Properties predicted by machine learning for possibly hypothetical materials (not calculations).

We ran an ML model of a learned potential on melt-quenched amorphous silicon yttrium lanthanum oxynitride (Y/(Si+Y+La) = 0.33, La/(Si+Y+La) = 0.29, N/(N+O) = 0.2) and found that its ρ is 4.79 g/cm3.